Rough figures, taken from calculations and perturbed at random.

Note that the approximate HSE06 with spin–orbit coupling electron barrier from the first layer into the second for In0.1875Ga0.8125As0.625P0.375/In0.375Ga0.625As0.75P0.25 on GaAs(001) is about -0.27 eV.
The approximate DFT-r2SCAN prediction for the transition level above valence band (0/-1) of a zinc–copper defect pair (Zn_Ga–Cu_Ga) in ZB GaAs is about 0.77 eV.
Evaluating the transition level above valence band (+2/+1) for a lutetium–lanthanum defect pair (Lu_Hf–La_Hf) in monoclinic HfO2 (remark: the host may rearrange around La_Hf–Lu_Hf(+2); the host may rearrange around La_Hf–Lu_Hf(+1)) with approximate DFT-HSE06 gives -0.07 eV.
The table lists the approximate r2SCAN+rVV10 with HSE06 band edges valence offset (film less substrate) for tetragonal Sr2ZnN2(001)/trigonal HfSe2(0001) as 0.61 eV.
Entry for diffusion of tin-site scandium via tin vacancies in rutile SnO2 (P42/mnm, No. 136, q = -5) (remark: r2SCAN's barrier changed by -0.33 eV from the smaller supercell to the larger, so it may not be converged in the cell's size; The guest and the vacancy have formal charges of one sign, so they may repel, and be kept together only by the definition): approximate DFT-HSE06 migration barrier (in all three dimensions) = 2.6 eV.
Within approximate PBE0, the transition level above valence band (-1/-2) for a vacancy–magnesium defect pair (V_N–Mg_B) in hexagonal BN comes to 5.4 eV.
Q: What is the approximate DFT-r2SCAN unrelaxed work of separation for the InNi/amorphous HfO2 interface (remark: a learned potential made the glass)? A: 0.60 J/m².
The predicted metastable transition level below conduction band (+2/+1) for a vacancy–carbon defect pair (V_O–C_O) in monoclinic Ga2O3, using approximate DFT-HSE06, is about 1.67 eV.
The short answer is that the approximate DFT-r2SCAN segregation energy (from the interior of GaAs) for H_i at the GaAs/Ge(001) heterointerface (0.78×10¹⁴/cm²) (remark: another sort of site lies lower) is about -0.48 eV.
Note on a hydrogen–indium defect pair (H_i–In_Zn) in zincite (ZnO): binding energy (positive if they attract) (Fermi level at mid-gap) with approximate DFT-HSE06 is about -0.72 eV.
